At the ML-r²SCAN level, ZrIn2Ge2 (space group Immm) shows a resistivity times mean free path along worst axis of 20.6 ×10⁻¹⁶ Ω m². At the ML-r²SCAN level, NaPd3Hg5 (space group P4/nmm) shows a resistivity times mean free path along worst axis of 23.2 ×10⁻¹⁶ Ω m². At the ML-r²SCAN level, RhPd12Sn3 (space group P4/mmm) shows a resistivity times mean free path along worst axis of 35.8 ×10⁻¹⁶ Ω m². At the ML-r²SCAN level, La6As5Te (space group C2/m) shows a resistivity times mean free path along worst axis of 44.0 ×10⁻¹⁶ Ω m². According to ML-r²SCAN, Sn3TaAu4 (space group P4/mmm) has a resistivity times mean free path along worst axis of 18.8 ×10⁻¹⁶ Ω m². According to ML-r²SCAN, Ba3PdZn (space group Pbam) has a resistivity times mean free path along worst axis of 56 ×10⁻¹⁶ Ω m². According to ML-r2SCAN+rVV10, LaY5As6 (space group C2/m) has a resistivity times mean free path along worst axis of 128 ×10⁻¹⁶ Ω m². At the ML-r²SCAN level, Sm3Fe2Ge7 (space group Cmmm) shows a resistivity times mean free path along worst axis of 43.5 ×10⁻¹⁶ Ω m². At the ML-r²SCAN level, LuY4Te6 (space group Cmcm) shows a resistivity times mean free path along worst axis of 131 ×10⁻¹⁶ Ω m². At the ML-r²SCAN level, Pd6Sn2H (space group P-62m) shows a resistivity times mean free path along worst axis of 17.4 ×10⁻¹⁶ Ω m². At the ML-r²SCAN level, CaLaPt5Al2 (space group P4/mmm) shows a resistivity times mean free path along worst axis of 25.5 ×10⁻¹⁶ Ω m². At the ML-r2SCAN+rVV10 level, BaSn3Rh (space group P3m1) shows a resistivity times mean free path along worst axis of 26.4 ×10⁻¹⁶ Ω m². According to ML-r²SCAN, CaLa3Mg4Co3Pt (space group Pm) has a resistivity times mean free path along worst axis of 61 ×10⁻¹⁶ Ω m². At the ML-r²SCAN level, Ba3NbO6 (space group C2/m) shows a resistivity times mean free path along worst axis of 161 ×10⁻¹⁶ Ω m². At the ML-r²SCAN level, La2RhSiN (space group P21/m) shows a resistivity times mean free path along worst axis of 57 ×10⁻¹⁶ Ω m². At the ML-r²SCAN level, HfVCN (space group R3m) shows a resistivity times mean free path along worst axis of 23.3 ×10⁻¹⁶ Ω m². At the ML-r²SCAN level, Ga6Ag5PdRu4 (space group P4/mmm) shows a resistivity times mean free path along worst axis of 28.6 ×10⁻¹⁶ Ω m². At the ML-r²SCAN level, Fe7CuNi2Ge2Ir (space group P31m) shows a resistivity times mean free path along worst axis of 15.2 ×10⁻¹⁶ Ω m². According to ML-r²SCAN, Ca2Al6Zn35Ag8 (space group Immm) has a resistivity times mean free path along worst axis of 20.7 ×10⁻¹⁶ Ω m². At the ML-r²SCAN level, RhWAg2 (space group P21/m) shows a resistivity times mean free path along worst axis of 26.4 ×10⁻¹⁶ Ω m². At the ML-r2SCAN+rVV10 level, Sc4Te3Sb (space group P2/c) shows a resistivity times mean free path along worst axis of 20.7 ×10⁻¹⁶ Ω m². At the ML-r²SCAN level, Ba4SnIn2 (space group R-3m) shows a resistivity times mean free path along worst axis of 79 ×10⁻¹⁶ Ω m². At the ML-r²SCAN level, Sc2Sn2SbAu3 (space group P3) shows a resistivity times mean free path along worst axis of 64 ×10⁻¹⁶ Ω m². According to ML-r²SCAN, Sc13Ga2 (space group P-1) has a resistivity times mean free path along worst axis of 58 ×10⁻¹⁶ Ω m².